crystal  functional  remark  electron Schottky barrier [eV]
monoclinic Pt3Si(110) on cubic BN(100)  ML-r2SCAN+rVV10 with HSE06 band edges  this method failed a lab check  3.91
orthorhombic V2C(110) on rhombohedral CaSnF6(01-12)  ML-r2SCAN+rVV10 with HSE06 band edges  this method failed a lab check  0.67